A fitted model's guesses for known or invented materials (not calculations)

compound  symmetry  method  remark  result
Sr2Ir2Sn  Immm, orthorhombic  ML-r2SCAN  -  reflectivity at the dip 40.7 %
Ca2Cu4Si3Ga  P-4m2, tetragonal  ML-r2SCAN  -  ω_p,min 5.48 eV
BaCaIn2Ag4Au2  Imm2, orthorhombic  ML-r2SCAN  -  imaginary part of the interband dielectric function at 0.75 eV 52
Cmcm Pd3S(001) contact on Fm-3m hafnium oxide (111)  -  ML-r²SCAN+rVV10 with HSE06 band edges  this method failed a lab check  barrier height Φ_Bp 3.21 eV
Mg4Rh5In  P4/mmm, tetragonal  ML-r2SCAN  -  lowest plasmon energy ħω_pl 15.8 eV
Nb3FeSi7  Pmc2_1, orthorhombic  ML-r2SCAN  -  Fermi-level DOS including spin-orbit effects 0.287 per eV per atom
Sc6P5Se  C2/m  ML-r2SCAN  -  C13 59 GPa
Hf2S3  C2/m, monoclinic  ML-r2SCAN  -  root-mean-square Fermi velocity 5.45 ×10⁵ m/s